According to ML-r2SCAN+rVV10, K3NaSe4 (Immm) has an energy offset between the first and second valence bands of 0.03 eV.

At the ML-r2SCAN+rVV10 and r2SCAN level, MgGaAlSe4 (I-4) shows an absolute value of the hydrostatic piezoelectric charge coefficient of 0.0 pC/N.

At the ML-r2SCAN level, Tm$_{4}$Ni$_{2}$InGe$_{4}$ (C2/m, monoclinic) shows a transverse sound velocity of 2.6 km/s.

According to ML-r2SCAN, Cr$_{4}$Co$_{21}$NiPd$_{3}$ (P-6, hexagonal) has a dip reflectivity R$_{dip}$ of 61 %.

At the ML-r2SCAN with HSE06 band edges level, Te on Sb's site in CuNiSbS3 (P212121) (in the growth that favours it most) (remark: further charges may be stable) shows a formation energy in the 0 charge state with the Fermi level at the valence band maximum of 1.4 eV.

At the ML-r2SCAN level, Sc3NiC4 (Immm) shows a minimum plasma frequency of 1.6 eV.

At the ML-r2SCAN + spin-orbit coupling level, Zn$_{4}$ZrTi$_{3}$N$_{8}$ (P3m1, trigonal) shows a spin-splitting parameter α of the conduction band of 0.042 eV Å.

At the ML-r2SCAN level, Ba$_{2}$H$_{3}$Br (P-3m1, trigonal) shows a second-order elastic constant C$_{12}$ of 24 GPa.